Predictions of a model fitted to DFT for possibly hypothetical materials:

Formula  Symmetry  Case  Theory  Remark  Result
stack with a mixed oxide of cesium (75%) and tellurium (25%) between amorphous SiO$_{2}$ and amorphous HfO$_{2}$  -  -  ML-r2SCAN meta-GGA  a learned potential made the glass; this method failed a lab check; the HfO2 is largely crystalline  threshold-voltage change (ΔV$_{TH}$) -1.826 V
PdZnIn  Cmcm  -  ML-r2SCAN meta-GGA  -  room-temperature resistivity 11.2 μΩ cm
CaY2Si3O10  P-1  Mn on Y's site  ML-HSE06 hybrid DFT  further charges may be stable  charge-state transition level (0/+) referenced to the VBM 1.22 eV
amorphous B$_{0.62}$Al$_{0.38}$O$_{1.018}$N$_{0.321}$  -  -  ML-r2SCAN+rVV10  a learned potential made the glass  ΔE$_{form}$ -2.31 eV per atom